Surrogate-model predictions

Compound, Symmetry, Case, Functional, Remark, Transition level above valence band (+1/-1) [eV]
monoclinic HfO2, P21/c, Ta on Hf's site next to interstitial C, ML-predicted hybrid DFT (HSE06), shallow levels aren't counted, 3.22